Estimated by a model fitted to DFT

- MgCu2-type HfMo2(110)/polar orthorhombic ZrO2(110) interface: estimated r²SCAN+rVV10 (remark: this method failed a lab check: work of separation) work of separation W_sep 3.04 J m⁻²
- tetragonal Sn(101)/cubic PrH2(111) interface: estimated r²SCAN+rVV10 work of separation W_sep 1.28 J m⁻²
- Fm-3m Co2MnSi(111) on P63/mmc TiSe(10-10): estimated r²SCAN+rVV10 work of separation W_sep 2.69 J m⁻²
- P42/n Nb3Si(110) on I4/mcm Ta5Si3(110): estimated r²SCAN+rVV10 work of separation W_sep 4.87 J m⁻²
- tetragonal CdZnTe2(001) [zincblende (100)]/tetragonal K2HgO2(001) interface: estimated r²SCAN+rVV10 work of separation W_sep 0.32 J m⁻²
- orthorhombic Cr3C2(001)/orthorhombic PdSi(111) interface: estimated r²SCAN+rVV10 work of separation W_sep 3.89 J m⁻²
- Rh(111) on ZrN(110) (rock salt structure): estimated r²SCAN+rVV10 (remark: this method has passed no lab check, and failed one on pairs that react) work of separation W_sep 4.14 J m⁻²
- rhombohedral Ba2NF(01-12)/orthorhombic Ba2ZnBi2(110) interface: estimated r²SCAN+rVV10 work of separation W_sep 0.68 J m⁻²
- monoclinic Cu2SiSe3(010)/tetragonal CuGaS2(110) interface: estimated r²SCAN+rVV10 work of separation W_sep 1.17 J m⁻²
- bct In(101)/full-Heusler Co2FeAl(110) interface: estimated r²SCAN+rVV10 work of separation W_sep 2.15 J m⁻²
- tetragonal Pt2Si(112)/tetragonal CdGeAs2(100) interface: estimated r²SCAN+rVV10 (remark: this method failed a lab check: work of separation) work of separation W_sep 1.63 J m⁻²
- tetragonal TiSb2(112)/cubic LaZn(110) interface: estimated r²SCAN+rVV10 work of separation W_sep 1.98 J m⁻²
- monoclinic NbSb2(20-1)/tetragonal NbP(001) interface: estimated r²SCAN+rVV10 work of separation W_sep 2.96 J m⁻²
- Fd-3m ZnAl2O4(100) on P-4m2 AlInAs2(112) [zincblende (110)]: estimated r²SCAN+rVV10 work of separation W_sep 2.05 J m⁻²
- cubic CaO(100)/orthorhombic Na2PtO2(010) interface: estimated r²SCAN+rVV10 work of separation W_sep 0.64 J m⁻²
- cubic VN(100)/cubic Ir3Ge7(100) interface: estimated r²SCAN+rVV10 work of separation W_sep 1.47 J m⁻²